These calculated values have been blurred a little, so none is exact.

The predicted segregation energy with respect to a bulk site for the S-doped a-Ti0.50(Si,Ge)0.50 contact on Si0.5Ge0.5 (wide sample 5, dopant on Ge site 3 in layer 2, coordination 1 Ti + 3 Ge + 1 Si), using approximate r²SCAN (VASP, relaxed), is -1.34 eV.
Modelling As for Si in plane 4 (site 1, with 4 Si as neighbours) at a contact of amorphous Co0.50Si0.50 on Si, sample 1 with approximate r²SCAN (VASP, unrelaxed, k points: 4), one finds that the segregation energy with respect to a bulk site is about -0.7 eV.
For substitutional B on Si site 2 of plane 2, with 4 Si nearest neighbors, in sample 1 of an amorphous Hf0.50Si0.50 contact to Si, the segregation energy with respect to a bulk site expected from approximate r²SCAN (VASP, relaxed, spin orbit: False) is about -0.77 eV.
Approximate r²SCAN (VASP, relaxed, k points: 4) puts the segregation energy with respect to a bulk site for substitutional B on Si site 1 of plane 4, with 4 Si nearest neighbors, in sample 9 of an amorphous Ti0.50Si0.50 contact to Si at about -1.06 eV.
Entry for a-Ti0.50Si0.50/Si contact sample #15 with Si-site Ga in the film (site #8, neighbors 7 × Ti, 2 × Si): approximate HSE06 with spin–orbit coupling segregation energy with respect to a bulk site = about -0.90 eV.
Turning to substitutional As on Si site 1 of plane 2, with 4 Si nearest neighbors, in sample 17 of an amorphous Ti0.50Si0.50 contact to Si, the approximate r²SCAN (VASP, relaxed) segregation energy with respect to a bulk site amounts to about -0.72 eV.
In the case of the gallium impurity occupying silicon site 6, surrounded by 7 Ti, in an amorphous Ti0.50Si0.50 contact layer on silicon (sample 15), the segregation energy with respect to a bulk site from approximate r²SCAN (Ansatz, on VASP's structure) is about -0.5 eV.
This section concerns a-Ti0.33Si0.67/Si contact sample #3 with Si-site B in the film (site #2, neighbors 3 × Ti, 2 × Si), whose segregation energy with respect to a bulk site in approximate r²SCAN (VASP, relaxed) is about -0.65 eV.
The approximate r²SCAN (VASP, relaxed) segregation energy with respect to a bulk site for substitutional Sn on Si site 4 (2 Ti and 4 Si neighbors) in layer 2 of the a-Ti0.50Si0.50/Si interface (sample 9) is about -0.7 eV.
In the case of substitutional C on Si site 3 (1 Ni and 3 Si neighbors) in layer 1 of the a-Ni0.50Si0.50/Si interface (sample 3), the segregation energy with respect to a bulk site from approximate r²SCAN (VASP, relaxed) is 0.50 eV.
